# Estimates from a network trained on simulations for real and hypothetical materials (not first-principles results)

ML-DFT (r2SCAN) run on Cu₂W [P6̄2m] finished: predicted band gap = 0.0 eV
ML-DFT (r2SCAN) run on Ti₄RuO₅ [C2/m], (100) surface plane finished: work function = 3.1 eV
ML-DFT (r2SCAN) run on LiC₄N₃ [P1̄] finished: modulus of elasticity in shear = 8 GPa
ML-DFT (r2SCAN) run on Rh₃Hf/amorphous ZrO₂ (remark: a learned potential made the glass; this method failed a lab check) finished: eWF = 4.4 eV
ML-r²SCAN+rVV10 with HSE06 band edges run on In(101) on TiO2-ended BaTiO3(001) (cubic perovskite structure) finished: Schottky barrier Φ_n = -0.1 eV
an ML model of a dielectric-dependent hybrid + SOC run on β-Ga₁.₇₅In₀.₂₅O₃–β-AlGaO₃ heterointerface, coherently strained to (010)-oriented β-AlIn₀.₂₅Ga₀.₇₅O₃ (remark: this method failed a lab check) finished: band offset VBM(β-In₀.₂₅Ga₁.₇₅O₃) − VBM(β-AlGaO₃) = 0.0 eV
ML-hybrid DFT (HSE06) run on ordered Mg₀.₂Hg₀.₄Cd₀.₄Se [I4̄m2], (100) surface plane, from the bulk band edges finished: valence band maximum below the vacuum level = 6.0 eV
ML-r²SCAN+rVV10 run on Na₃GdI₆ [C2] finished: CBM effective mass = 22 m_e
ML-r²SCAN on a learned potential's paths run on LaYSc6 [P-6m2], Y migration by the interstitial mechanism, path: the easiest finished: migration energy ΔE_m = 0.4 eV
ML-HSE06 + SOC run on GaP₀.₀₆₂₅As₀.₉₃₇₅–Al₀.₁₂₅In₀.₈₇₅P heterointerface, coherently strained to (001)-oriented GaAs (remark: this method failed a lab check) finished: band offset CBM(In₀.₈₇₅Al₀.₁₂₅P) − CBM(GaAs₀.₉₃₇₅P₀.₀₆₂₅) = 0.0 eV
ML-DFT (r2SCAN) run on Hf₂Si/Cd₂SeTe (110) metal-semiconductor junction finished: interface energy E_int = 0.7 J/m2
ML-r²SCAN+rVV10 with HSE06 band edges run on HfC (100) contact on B (101̄1) (remark: this method failed a lab check) finished: Schottky barrier Φ_n = 1.6 eV
ML-DFT (r2SCAN) run on Ho₂ZrS₅ [Pnna] finished: ion-clamped dielectric constant = 8
ML-r²SCAN with HSE06 band edges run on Ca2Ge [Pnma], Si on Ge's site (remark: further charges may be stable) finished: trap level E_t − E_v (+/0) = 0.0 eV
ML-r²SCAN+rVV10 with HSE06 band edges run on R-3m Ca2AsI(0001) on P42/mnm TiO2(100), fit 2 finished: band offset VBM(Ca₂AsI) − VBM(TiO₂) = 2.7 eV
ML-r²SCAN+rVV10 run on C₁₃H₁₃N₃Sn [Pc] finished: effective mass (holes) = 5 m_e